Rough figures, taken from calculations and perturbed at random.

The approximate r²SCAN+rVV10 with HSE06 band edges value of the electron barrier from the lower sheet into the upper for the 2D heterostructure PbI₂/SbI₃ is -0.09 eV.
Note that the approximate r²SCAN+rVV10 with HSE06 band edges electron barrier from the lower sheet into the upper for the 2D heterostructure GaSe/Bi₂Te₂S is 1.29 eV.
Note on the 2D heterostructure WSSe/PtSeTe: electron barrier from the lower sheet into the upper with approximate r²SCAN+rVV10 with HSE06 band edges is about 0.5 eV.
The approximate r²SCAN+rVV10 with HSE06 band edges functional places the electron barrier from the lower sheet into the upper for the 2D heterostructure Mo₀.₇₅W₀.₂₅Se₂/ZrSSe at 1.05 eV.
